Calculated results with some random noise added

| Formula | Symmetry | Case | Functional | Remark | Result |
|---|---|---|---|---|---|
| HfO2 | P21/c | W_i carrying total charge +2, monoclinic | approximate r2SCAN | The program warned of excitonic_instability at the lowest form or on the highest hop, so an electronic state may not be the lowest; At the highest saddle the closed shell isn't the lowest electronic state; If the spin changes on the way, to 2 unpaired electrons, the barrier in r2SCAN could be as low as 2.65 eV; If the spin changes on the way, to 2 unpaired electrons, the barrier in HSE06 could be as low as 2.78 eV | rate-limiting migration barrier (along [1 0 1]) 3.36 eV |
| LiTaO3 | R3c | C_O–V_O complex, q = 0, rhombohedral | approximate r2SCAN | The lowest form's or the saddle's largest moves, in the smaller cell and then in HSE06, add up to over 0.8 Å, so HSE06's value is less sure | migration enthalpy (within the (0 0 1) plane) 1.91 eV |
| Si | Fd-3m | O interstitial in the 0 charge state, diamond-cubic | approximate r2SCAN | At the highest saddle the closed shell isn't the lowest electronic state | long-range migration barrier (in all three dimensions) 2.49 eV |
| zinc-blende AlAs | - | Al-site Fe with an adjacent Al vacancy carrying total charge -3, unpaired electrons: 5 | approximate r2SCAN | - | long-range migration barrier (in all three dimensions) 2.8 eV |